Rough figures, taken from calculations and perturbed at random

{"compound": "wurtzite GaN", "system": "As on N's site next to Be on Ga's site", "method": "approximate HSE06", "remark": "As_N–Be_Ga can rearrange into a lower defect", "binding energy of the pair in charge state +1 [eV]": 1.82}
{"compound": "monoclinic HfO2", "system": "S occupying one O site next to a single Y atom replacing Hf", "method": "approximate HSE06", "remark": "a level of S_O–Y_Hf may be missing", "binding energy of the +3 complex [eV]": 0.72}